Surrogate-model predictions

| Compound | Space group | Case | Functional | Result |
|---|---|---|---|---|
| fluorite CaF2 | - | interstitial Cr atoms, q = 0 | surrogate HSE06 | migration barrier 1.23 eV |
| GaP | F-43m | Ta(Ga) diffusing via V(Ga) with charge -2, zinc-blende | ML-predicted HSE06 | migration barrier 2.19 eV |
| LiTaO3 | - | diffusing Ar interstitials in the 0 charge state, rhombohedral | surrogate r2SCAN | migration barrier 0.95 eV |
| ZnSe | - | substitutional I on the Se sublattice diffusing with a Se vacancy in charge state +1, zinc-blende | estimated r2SCAN | diffusion barrier 2.38 eV |
| ZrO2 | P42/nmc | interstitially diffusing Ru in charge state +1, tetragonal | surrogate HSE06 | long-range migration barrier 2.28 eV |
| quartz-type GeO2 | - | interstitial B [+3] | ML-r2SCAN | energy barrier for diffusion (excluding formation) 0.75 eV |
| ZnS | - | mobile interstitial Nb in charge state 0, zinc-blende | surrogate r2SCAN | migration barrier 1.12 eV |
| wurtzite ZnO | - | P_O–V_O complex in the +1 charge state | ML-estimated r2SCAN | hopping barrier for long-range diffusion 1.71 eV |
| C | Fd-3m | diffusing Ru interstitials with charge +2, diamond-cubic | estimated r2SCAN | long-range migration barrier 3.61 eV |
| 4H-SiC | - | 0 state of the In interstitial | ML-r2SCAN | diffusion barrier 1.94 eV |
| WS2 | - | Sn in interstitial configuration carrying total charge +2, bulk 2H | surrogate HSE06 | migration barrier 1.39 eV |
| AlAs | F-43m | mobile interstitial Co in the -1 charge state, zinc-blende | estimated r2SCAN | hopping barrier for long-range diffusion 0.64 eV |
| TiO2 | - | vacancy-mediated Re_Ti (V_Ti partner) carrying total charge -1, rutile | surrogate r2SCAN | activation energy for migration 2.45 eV |
| bixbyite In2O3 | - | Ta_In–V_In pair carrying total charge -1 | ML-r2SCAN | long-range migration barrier 3.17 eV |
| polar orthorhombic HfO2 | - | +1 state of Lu_int | ML-predicted HSE06 | activation energy for migration 2.31 eV |